Predictions of a model fitted to DFT for real and hypothetical materials (not first-principles results)

Compound, Method, Remark, n-type Schottky barrier [eV]
NiB/H-terminated diamond(100) interface, ML-r²SCAN with HSE06 band edges, this method failed a lab check, 4.89
Y3Au2/AlSb(110) interface, ML-r²SCAN with HSE06 band edges, this method failed a lab check, 0.71
Gd/AlN(10-10) interface, ML-r²SCAN with HSE06 band edges, this method failed a lab check; 4f levels left out, 2.31
YAu/GaSb(100) interface, ML-r²SCAN with HSE06 band edges, this method failed a lab check, 0.10
GdB6 on Si(110), ML-r²SCAN with HSE06 band edges, this method failed a lab check; 4f levels left out, 0.41
Rh2P/GaSb(100) interface, ML-r²SCAN with HSE06 band edges, this method failed a lab check, 0.41
MoP/4H-SiC(000-1) interface, ML-r²SCAN with HSE06 band edges, this method failed a lab check, 0.93
Bi/ZnO(000-1) interface, ML-r²SCAN with HSE06 band edges, this method failed a lab check, 0.77